Surrogate-model predictions

{"formula": "α-quartz germanium dioxide", "sg": "P3_121", "case": "Ba-Mg pair (Ba_Ge–Mg_Ge)", "xc": "surrogate DFT-HSE06", "complex binding energy (energy released on pairing) for neutral pair from neutral constituents [eV]": 3.27}
{"formula": "o-hafnium oxide", "sg": "Pca2_1", "case": "Cu-Y pair (Cu_Hf–Y_Hf)", "xc": "ML-DFT-HSE06", "remark": "shallow levels aren't counted", "(−3/−4) transition level below the conduction band [eV]": 2.98}
{"formula": "β-silicon nitride", "case": "Al-C pair (Al_Si–C_i)", "xc": "surrogate DFT-HSE06", "complex binding energy (energy released on pairing) for (Al_Si–C_i)^× from Al_Si′ + C_i^• [eV]": 0.94}
{"formula": "wurtzite gallium nitride", "sg": "P6_3mc", "case": "Fe-H pair (Fe_i–H_i)", "xc": "surrogate DFT-HSE06", "remark": "shallow levels aren't counted", "(+1/0) donor level above the valence band [eV]": 2.36}